Key facts about Na5.88K0.12As4Pb3S16
• ML-estimated band gap: 2.1 electron volts